# Estimates from a network trained on simulations for possibly hypothetical materials (not calculations)

With ML-r²SCAN, we obtain for a-Zr47N53 (remark: a learned potential made the glass) an E_form of -1.68 eV per atom. With ML-r²SCAN, we obtain for the (2-10) surface of Li23Zr12N23 (P1) an ionization energy of 2.78 eV. Calculations on Ba2(C3O3N3)(OCN) (#2) with ML-r²SCAN yield a static dielectric constant of 8.1. With an ML model of a learned potential, we obtain for amorphous Sc47Si31Ta11Y11 oxide a density of 4.08 g cm⁻³.